Machine-learning estimates, not calculations

We ran surrogate r2SCAN on the interstitial Re atom, q = -1 in ZnSe [F-43m] (zinc-blende) and found that its hopping barrier for long-range diffusion is 1.14 eV.

When the 0 state of Hf(i) in Al2O3 (θ-phase) is calculated with estimated HSE06, the kinetic barrier to long-range diffusion is 1.14 eV.

When interstitial As [+1] in HfO2 [P21/c] (monoclinic) is calculated with estimated r2SCAN, the migration barrier is 2.8 eV.

We ran ML-estimated r2SCAN on W hopping via vacancies in ZnTe [F-43m] (zinc-blende, on Zn's site, paired with a vacancy of Zn, charge +2) and found that its long-range migration barrier is 1.89 eV.

When C on N moving with a neighbouring V_N carrying total charge +2 in Si2N2O (orthorhombic) is calculated with ML-HSE06, the rate-limiting migration barrier is 4.07 eV.

We ran ML-HSE06 on P atom at an interstitial site [+1] in GeO2 [P3121] (α-quartz) and found that its kinetic barrier to long-range diffusion is 1.39 eV.

When diffusing Al interstitials, q = +3 in SrTiO3 [I4/mcm] (tetragonal) is calculated with estimated r2SCAN, the migration barrier is 0.82 eV.